| Crystal | Symmetry | Theory | Adsorption energy of OH by RPBE [eV] |
|---|---|---|---|
| (101)-oriented Nb₃AlV₃N₂ surface | #123 | ML-RPBE | -1.71 |